Within ML-r²SCAN, Sr<sub>2</sub>Pd<sub>3</sub>P<sub>3</sub> [Immm] is found to have a reflectance (dip in reflectance) of 34 %.
V<sub>O</sub><sup>0</sup> in Tb<sub>2</sub>PdO<sub>4</sub> [Cmce] was studied in ML-r²SCAN (remark: 4f moments left out), where its change of the net moment by a vacancy equals 0.00 μB.
Ga12H6N2S3 [P-1] was studied in ML-r²SCAN+rVV10, where its estimated least direct gap equals 1.4 eV.
VSc<sub>3</sub>W<sub>4</sub> [Pmmm] was studied in ML-r²SCAN, where its interband ε2 (1 eV) equals 35.